Properties predicted by machine learning for materials that may not exist (not calculations)

[ML-r2SCAN+rVV10 with HSE06 band edges] K2HgO2(001) (I4/mmm) deposited on germanium(111) (Fd-3m): valence band step from Ge to K2HgO2 = -0.74 eV
[ML-r2SCAN+rVV10 with HSE06 band edges] Fm-3m CeO2(111) on I4/mmm Sr4As2O(001): valence band step from Sr4As2O to CeO2 = -2.69 eV